ML estimates for materials that may not exist (not simulated directly).

Calculations on SrSi (Cmcm) with ML-r2SCAN yield a resistivity at 300 K of 41.1 μΩ cm.